Learned estimates of DFT results for known or invented materials

With ML-r2SCAN meta-GGA, we obtain for RbCa2(BO3)Cl2 (R32) (remark: without LO-TO splitting) a maximum zone-center phonon frequency (no LO-TO splitting) of 1253 cm⁻¹.